Machine-learning estimates, not calculations

Compound & Functional & Remark & Interfacial work of separation [J m-2] \\
\hline
CuPd(110)–InTaO4(010) (wolframite structure) interface & estimated r2SCAN+rVV10 & this method failed a lab check: a work of adhesion's change between two substrates & 1.51 \\